Predictions of a model fitted to DFT for known or invented materials:

With ML-r2SCAN, we obtain for Mo solute in Pd at 400 K a ΔG_seg at grain boundaries of -0.19 eV.
With ML-r2SCAN+rVV10 with HSE06 band edges, we obtain for Pnma SrCO3(001) on F-43m YNiBi(100) a valence band discontinuity ΔEv (positive if higher in SrCO3) of -4.79 eV.
Calculations on Zn on the Te site in zinc telluride (P3m1, #156) with ML-HSE06 (remark: further charges may be stable) yield a (0/-) defect level above the top of the valence band of 1.36 eV.
With ML-r2SCAN, we obtain for a neutral Mo vacancy in Mo3Bi (P-31c) (Mo-rich) a formation enthalpy of 1.18 eV.
With ML-r2SCAN, we obtain for CuBe7Al (I41md, #109) a shear elastic modulus of 111 GPa.
With ML-r2SCAN, we obtain for the (010) facet of ScTiB4 (Pmmm, #47) a vacuum work function of 3.65 eV.
Calculations on LaAg(SO4)2 (P21/m, #11) with ML-r2SCAN yield a static dielectric constant of 9.7.
Calculations on Te on the Nd site in ScNdTe3 (Cmc21, #36) with ML-HSE06 (remark: further charges may be stable; 4f levels left out) yield a (0/-) defect level above the top of the valence band of 0.40 eV.
With ML-r2SCAN, we obtain for Sr2YAlO5 (P321, #150) a r2SCAN high-frequency relative permittivity of 3.37.
Calculations on Se51Te37Ge12 glass with ML-r2SCAN+rVV10 (remark: a learned potential made the glass) yield a formation energy of -0.01 eV atom⁻¹.
With an ML model of a dielectric-dependent hybrid + SOC, we obtain for the La0.5Bi0.5Al0.5Lu0.5O3/BaHf0.75Ti0.25O3 heterojunction, coherently strained to (001)-oriented SrTiO3 (remark: this method failed a lab check) a conduction band discontinuity ΔEc (positive if higher in BaHf0.75Ti0.25O3) of -0.45 eV.
With ML-r2SCAN, we obtain for Ca2Sc (C2/m, #12) a predicted E_gap of 0.00 eV.
With ML-r2SCAN, we obtain for Ni83Hf13Ir4 glass (remark: a learned potential made the glass; the modulus is about 15% above a fully relaxed glass's) an elastic modulus (E) of 130 GPa.
Calculations on Cr2OF3 (Pnma, #62) with ML-HSE06 yield a predicted E_gap of 3.33 eV.
With ML-HSE06 + SOC, we obtain for the Al0.25Ga0.75As0.5Sb0.5/In0.5Al0.5As0.625P0.375 heterojunction, coherently strained to (001)-oriented In0.0625Al0.9375Sb (remark: this method failed a lab check) a conduction band discontinuity ΔEc (positive if higher in In0.5Al0.5As0.625P0.375) of 0.09 eV.
With ML-HSE06 + SOC, we obtain for the In0.375Al0.5625Ga0.0625P/GaAs heterojunction, coherently strained to (110)-oriented GaP (remark: this method failed a lab check) a conduction band discontinuity ΔEc (positive if higher in GaAs) of 0.35 eV.
Calculations on amorphous SiO2/HfO2 with an oxide layer of 50% Be and 50% Ce, at 10.9×10¹⁴ cations/cm² with ML-r2SCAN (remark: a learned potential made the glass; this method failed a lab check; the HfO2 is largely crystalline) yield a ΔVt of -0.318 V.
With ML-r2SCAN, we obtain for Ti3VSb4 (Cmmm, #65) a mean linear CTE at 300 K of 11.0 10⁻⁶/K.
Calculations on CsAl2In2Cl2F9 (C2/m, #12) with ML-r2SCAN+rVV10 yield a shear elastic modulus of 19.9 GPa.
With ML-r2SCAN, we obtain for PtSi7O16 (C2, #5) a formation energy from the elements of -2.62 eV atom⁻¹.
Calculations on Cu3Au(111) on MgF2(110) (rutile structure) with ML-r2SCAN+rVV10 (remark: this method failed a lab check) yield a work of separation W_sep of 0.54 J m⁻².
With ML-r2SCAN+rVV10, we obtain for monolayer BiOBr on Ta2Se an unrelaxed work of separation W_sep of 0.27 J m⁻².
With ML-r2SCAN, we obtain for SrLaMgSn (F-43m, #216) a plasma frequency of 3.13 eV.
Calculations on the (0001) surface of RbAmTe2 (R-3m) with ML-RPBE yield a DFT-RPBE adsorption energy E_ads of O of 1.05 eV.
With ML-r2SCAN+U and HSE06, we obtain for GdTa3O7 (P21/m, #11) an optical dielectric constant of 6.55.
With ML-r2SCAN with HSE06's shift, we obtain for Zr0.82Li0.12Al0.06O0.72N0.72 glass (remark: a learned potential made the glass; this method failed a lab check) a predicted optical gap E_opt from Tauc extrapolation of 3.06 eV.
With ML-r2SCAN, we obtain for Ba12In4PtRhO2 (I-4m2, #119) a bulk resistivity at room temperature of 160 uOhm cm.
Calculations on LaSc0.5In0.5O3/Ba0.5Pb0.5ZrO3 on LaInO3(001) with an ML model of a dielectric-dependent hybrid + SOC (remark: this method failed a lab check) yield a valence band discontinuity ΔEv (positive if higher in LaSc0.5In0.5O3) of -0.51 eV.
Calculations on the (112) facet of Cs3K2OsO6 (C2/m, #12) with ML-r2SCAN yield an OOH adsorption energy (r2SCAN) of 2.65 eV.
With ML-r2SCAN+rVV10 with HSE06 band edges, we obtain for the Ca2N/ML MoSi2N4 contact (remark: this method failed a lab check) an n-type Schottky barrier of -0.19 eV.
With ML-HSE06 + SOC, we obtain for the Al0.875Ga0.125As0.1875Sb0.8125/InAlAs (In fraction 0.875) heterojunction, coherently strained to (001)-oriented Zn0.125Cd0.875Se (remark: this method failed a lab check) a conduction band discontinuity ΔEc (positive if higher in In0.875Al0.125As) of -1.12 eV.
Calculations on the GaAsSb (Sb fraction 0.1875)/CdMgSe (Cd fraction 0.375) heterojunction, coherently strained to (001)-oriented InP with ML-HSE06 + SOC (remark: this method failed a lab check) yield a valence band discontinuity ΔEv (positive if higher in GaAs0.8125Sb0.1875) of 1.62 eV.